Surrogate-model predictions

compound, space group, case, method, association energy for (Fe_Al-Fe_Al)′′ formed from Fe_Al′ + Fe_Al′ (positive means attraction) [eV]
alpha-Al2O3, R-3c, Fe on Al's site next to Fe on Al's site, surrogate hybrid DFT (HSE06), -0.13